A fitted model's guesses (not first-principles results)

ML-r²SCAN+U and HSE06 run on MnOF [No. 12] finished: low-frequency dielectric constant = 9.5
ML-r²SCAN with hybrid band edges run on a-Sc₀.₇Mg₀.₃O₀.₈₂N₀.₃₅/Ga₂AsSb heterojunction (remark: a learned potential made the glass; this method failed a lab check) finished: conduction-edge offset (insulator relative to the semiconductor) = 1.96 eV